According to ML-DFT (r2SCAN), a-SiO₂/NdO_x/a-HfO₂ (3.6×10¹⁴ Nd atoms/cm² in the interlayer) (remark: a learned potential made the glass; this method failed a lab check; the HfO2 is largely crystalline) has a gate threshold voltage shift of -0.574 V.
According to ML-DFT (r2SCAN), a stack with a mixed oxide of lanthanum (75%) and carbon (25%) between amorphous SiO₂ and amorphous HfO₂ (remark: a learned potential made the glass; this method failed a lab check; the HfO2 is largely crystalline) has a gate threshold voltage shift of -0.615 V.
According to ML-DFT (r2SCAN), a stack with a mixed oxide of niobium (50%) and yttrium (50%) between amorphous SiO₂ and amorphous HfO₂ (remark: a learned potential made the glass; this method failed a lab check; the HfO2 is largely crystalline) has a gate threshold voltage shift of -0.198 V.
At the ML-DFT (r2SCAN) level, amorphous SiO2/HfO2 with an oxide layer of 50% Ga and 50% Ra (remark: a learned potential made the glass; this method failed a lab check; the HfO2 is largely crystalline) shows a gate threshold voltage shift of -0.662 V.
At the ML-DFT (r2SCAN) level, a stack with a mixed oxide of dysprosium (50%) and rubidium (50%) between amorphous SiO₂ and amorphous HfO₂ (remark: a learned potential made the glass; this method failed a lab check; the HfO2 is largely crystalline) shows a gate threshold voltage shift of -1.199 V.
According to ML-DFT (r2SCAN), amorphous SiO2/HfO2 with an oxide layer of 75% Y and 25% B (remark: a learned potential made the glass; this method failed a lab check; the HfO2 is largely crystalline) has a gate threshold voltage shift of -0.312 V.
At the ML-DFT (r2SCAN) level, a stack with a mixed oxide of gadolinium (75%) and zirconium (25%) between amorphous SiO₂ and amorphous HfO₂ (remark: a learned potential made the glass; this method failed a lab check; the HfO2 is largely crystalline) shows a gate threshold voltage shift of -0.352 V.
At the ML-DFT (r2SCAN) level, a stack with a mixed oxide of indium (75%) and aluminum (25%) between amorphous SiO₂ and amorphous HfO₂ (remark: a learned potential made the glass; this method failed a lab check; the HfO2 is largely crystalline) shows a gate threshold voltage shift of -0.096 V.